Q: What does ML-r2SCAN+rVV10 with HSE06 band edges give for interstitial Se in BaSe (Fm-3m) (remark: further charges may be stable)?
A: The transition level above valence band (+1/0) is 0.36 eV.

Task: estimate the ML-r2SCAN+rVV10 with HSE06 band edges result for the point defect Mn_S in tetragonal InAsS4 (I-4) (remark: further charges may be stable).
Answer: transition level above valence band (+1/0) 1.18 eV

Q: What does ML-HSE06 give for the point defect O_P in orthorhombic Ca5Al2P6 (Pbam) (remark: further charges may be stable)?
A: The transition level above valence band (+1/0) is 0.71 eV.

Task: estimate the ML-DD-RSH-CAM result for the point defect Va_O in orthorhombic AlOF (Pmmn) (remark: further charges may be stable).
Answer: transition level above valence band (+1/0) 5.85 eV